A fitted model's guesses (not simulated directly)

the delafossite-type PtCoO2(11−20)/Ti(0001) interface was studied in ML-r2SCAN+rVV10 (remark: this method failed a lab check), where its work of interfacial separation per unit area equals 5.5 J m-2.

Within ML-r2SCAN+rVV10, the β-NaFeO2-type MgSiN2(100)/Cd(0001) interface (remark: this method failed a lab check) is found to have a work of interfacial separation per unit area of 1.1 J m-2.

Within ML-r2SCAN+rVV10, the Ga2O3(100) (β-gallia type)/K(110) interface (remark: this method failed a lab check) is found to have a work of interfacial separation per unit area of 0.6 J m-2.

the Sr-ended cubic perovskite-type SrVO3(001)/Ga(010) interface was studied in ML-r2SCAN+rVV10 (remark: this method failed a lab check), where its work of interfacial separation per unit area equals 0.9 J m-2.

Within ML-r2SCAN+rVV10, the Al-ended 211 MAX-type Ti2AlC(0001)/Re(0001) interface (remark: this method failed a lab check) is found to have a work of interfacial separation per unit area of 4.2 J m-2.

the anti-rutile-type Ti2N(111)/CuPd(110) interface was studied in ML-r2SCAN+rVV10 (remark: this method failed a lab check), where its work of interfacial separation per unit area equals 3.3 J m-2.

the delafossite-type PdCoO2(01−12)/CuZn(110) interface was studied in ML-r2SCAN+rVV10 (remark: this method failed a lab check), where its work of interfacial separation per unit area equals 2.0 J m-2.

Within ML-r2SCAN+rVV10, CuZn(110) on ZnGa2O4(001) (spinel structure) (remark: this method failed a lab check) is found to have a work of interfacial separation per unit area of 1.1 J m-2.

Within ML-r2SCAN+rVV10, TiN(001) on GaPO4(01−12) (berlinite structure) (remark: this method failed a lab check) is found to have a work of interfacial separation per unit area of 1.2 J m-2.

Bi(0001) on NbSi2(11−21) (C40 structure) was studied in ML-r2SCAN+rVV10 (remark: this method failed a lab check), where its work of interfacial separation per unit area equals 1.0 J m-2.

Within ML-r2SCAN+rVV10, the Si-ended X1 oxyorthosilicate-type La2SiO5(010)/TiAl(101) interface (remark: this method failed a lab check) is found to have a work of interfacial separation per unit area of 1.2 J m-2.

Pb(001) on TiSi(001) (FeB structure) was studied in ML-r2SCAN+rVV10 (remark: this method failed a lab check), where its work of interfacial separation per unit area equals 1.3 J m-2.

Within ML-r2SCAN+rVV10, the CrB-type YSi(010)/Cd(0001) interface (remark: this method failed a lab check) is found to have a work of interfacial separation per unit area of 1.5 J m-2.

the Sr-ended orthorhombic perovskite-type SrHfO3(010)/Fe(110) interface was studied in ML-r2SCAN+rVV10 (remark: this method failed a lab check), where its work of interfacial separation per unit area equals 1.2 J m-2.

Within ML-r2SCAN+rVV10, the ZrO2(−111) (baddeleyite type)/Sb(0001) interface (remark: this method failed a lab check) is found to have a work of interfacial separation per unit area of 0.4 J m-2.

Within ML-r2SCAN+rVV10, Ni(001) on MgO(001) (rock salt structure) (remark: this method failed a lab check) is found to have a work of interfacial separation per unit area of 1.1 J m-2.

the zabuyelite-type Li2CO3(001)/Pb(111) interface was studied in ML-r2SCAN+rVV10 (remark: this method failed a lab check), where its work of interfacial separation per unit area equals 0.3 J m-2.

Within ML-r2SCAN+rVV10, the anti-anatase-type Mo2N(001)/Ta(110) interface (remark: this method failed a lab check) is found to have a work of interfacial separation per unit area of 4.5 J m-2.

the TaN-ended TaN(10−11) (tungsten carbide type)/Pb(111) interface was studied in ML-r2SCAN+rVV10 (remark: this method failed a lab check), where its work of interfacial separation per unit area equals 1.5 J m-2.

Within ML-r2SCAN+rVV10, Tl(0001) on LaGaO3(100) (orthorhombic perovskite structure) (remark: this method failed a lab check) is found to have a work of interfacial separation per unit area of 0.6 J m-2.

the GeO2(110) (rutile type)/Au(001) interface was studied in ML-r2SCAN+rVV10 (remark: this method failed a lab check), where its work of interfacial separation per unit area equals 0.9 J m-2.

the fluorite-type PbF2(110)/K(110) interface was studied in ML-r2SCAN+rVV10 (remark: this method failed a lab check), where its work of interfacial separation per unit area equals 0.7 J m-2.

Within ML-r2SCAN+rVV10, the Nb-ended aluminium diboride-type NbB2(0001)/Mo(110) interface (remark: this method failed a lab check) is found to have a work of interfacial separation per unit area of 5.6 J m-2.

Within ML-r2SCAN+rVV10, the rhombohedral MoB2-type MoB2(10−14)/Cu(001) interface (remark: this method failed a lab check) is found to have a work of interfacial separation per unit area of 3.3 J m-2.

Within ML-r2SCAN+rVV10, the rock salt-type HfC(001)/Pd(111) interface (remark: this method failed a lab check) is found to have a work of interfacial separation per unit area of 3.3 J m-2.

NiAl(110) on Nb-ended NbB2(0001) (aluminium diboride structure) was studied in ML-r2SCAN+rVV10 (remark: this method failed a lab check), where its work of interfacial separation per unit area equals 4.4 J m-2.

the X2 oxyorthosilicate-type Y2SiO5(−111)/Pt3Sn(111) interface was studied in ML-r2SCAN+rVV10 (remark: this method failed a lab check), where its work of interfacial separation per unit area equals 1.1 J m-2.

the ZrO2(110) (polar orthorhombic hafnia type)/CuAu(101) interface was studied in ML-r2SCAN+rVV10 (remark: this method failed a lab check), where its work of interfacial separation per unit area equals 1.2 J m-2.

Within ML-r2SCAN+rVV10, the fluorite-type BaF2(111)/Ta(110) interface (remark: this method failed a lab check) is found to have a work of interfacial separation per unit area of 0.7 J m-2.

Within ML-r2SCAN+rVV10, AgMg(110) on Pt-ended PtCoO2(0001) (delafossite structure) (remark: this method failed a lab check) is found to have a work of interfacial separation per unit area of 4.5 J m-2.

Within ML-r2SCAN+rVV10, the bismite-type Bi2O3(−101)/Sb(0001) interface (remark: this method failed a lab check) is found to have a work of interfacial separation per unit area of 0.3 J m-2.

Within ML-r2SCAN+rVV10, the scheelite-type BaWO4(101)/La(111) interface (remark: this method failed a lab check) is found to have a work of interfacial separation per unit area of 0.9 J m-2.